| compound | symmetry | system | method | remark | ionization potential [eV] |
|---|---|---|---|---|---|
| Cd3BeTe4 | P-43m | (100) surface | ML-r2SCAN | - | 5.3 |
| CsGeIO6 | P312 | (0001) slab | ML-r2SCAN | - | 5.0 |
| Cs3LaS3 | R-3 | (0001) slab | ML-r²SCAN+rVV10 | - | 2.5 |
| RbNaDy2O4 | P63/mmc | (0001) surface | ML-r2SCAN | 4f levels left out | 1.8 |
| Cd2GaSbO6 | R-3 | (11-20) slab | ML-r2SCAN | - | 6.9 |
| Ga3AlN4 | P-4m2 | (221) surface | ML-r2SCAN | - | 5.8 |
| Ga9Te13 | Amm2 | (0 1 0) slab | ML-r²SCAN+rVV10 | - | 5.1 |
| NiS3O10 | P21/c | (0 0 1) slab | ML-r2SCAN | - | 8.9 |